{"compound": "Os(0001) on TiO2(101) (anatase structure)", "method": "ML-r2SCAN+rVV10 with HSE06 band edges", "electron barrier [eV]": 0.32}
{"compound": "(041)-oriented Ti3AgZn2Al3 surface", "space_group": "Cmcm, #63", "method": "ML-r2SCAN", "work function [eV]": 4.28}
{"compound": "In0.4375Ga0.5625As/In0.4375Ga0.5625As0.8125P0.1875 on GaAs0.9375P0.0625(001)", "method": "ML-HSE06 + SOC", "remark": "this method failed a lab check", "hole barrier from the first layer into the second [eV]": 0.10}
{"compound": "La12Mn7In15Si2", "space_group": "R-3m, #166", "method": "ML-r2SCAN", "predicted band gap [eV]": 0.00}